Machine-learning estimates, not calculations

Si2N2O (Cmc21), Re on Si's site next to Y on Si's site / ML-predicted DFT-HSE06 (remark: shallow levels aren't counted) / (2+/+) charge transition level below the CBM 5.65 eV
alpha-quartz GeO2 (P3121), Mg on Ge's site next to W on Ge's site / surrogate DFT-HSE06 (remark: shallow levels aren't counted) / (0/-) charge transition level below the CBM 1.12 eV
β-gallium oxide, O(i)–N(i) center / ML-DFT-HSE06 (remark: shallow levels aren't counted) / (2+/+) charge transition level below the CBM 3 eV
cubic Sc2O3 (Ia-3), In on Sc's site next to Sn on Sc's site / surrogate DFT-HSE06 (remark: shallow levels aren't counted) / (-/3-) charge transition level below the CBM 0.13 eV